Approximate values from a learned model for possibly hypothetical materials (not calculations)

ML-r²SCAN predicts that CrNi6Ga in P4/mmm has a spin polarisation at Fermi level of 69 %.

ML-r²SCAN+rVV10 predicts that the KBr (001) (rock salt type)/Pt (001) interface has a spacing of 2.7 Å.

ML-r²SCAN + spin-orbit coupling gives Sr5Si2N6 in C2/c a valence spin splitting coefficient α of 0.000 eV Å.

ML-r²SCAN predicts that Ba2LaSc2 in P4/mbm has a volume of 40 Å³ per atom.